Neural-network predictions

When P2CuAlO6 (space group #1) is calculated with ML-r²SCAN+U, the volume dependence of the magnetic moment, ∂ln m/∂ln V is 0.02.

When Rh3NiPt2AuAl2 (space group #38) is calculated with ML-r²SCAN, the volume dependence of the magnetic moment, ∂ln m/∂ln V is 1.69.